Estimates, from a fitted model

material=Al0.85Ga0.15Sb0.7As0.3, property=ML-estimated band gap, value=1.22 eV

material=RuNaO3 (Pnma), property=ML-estimated band gap, value=0.11 eV

material=BeMnCs6Se5, property=ML-estimated formation enthalpy, value=-1.25 eV/atom

material=Rb2Ga0.12Ge0.88Se3, property=ML-estimated band gap, value=2.36 eV

material=W7Bi6O30, property=ML-estimated thermal conductivity k, value=3.03 W/(m K)

material=Li3Bi5Se9, property=ML-estimated band gap, value=1.06 eV

material=Co3ZnO [Pm-3m], property=ML-estimated unit-cell parameter a, value=0.3534 nm

material=ZnSnP0.91As1.09, property=ML-estimated thermal conductivity k, value=1.21 W/(m K)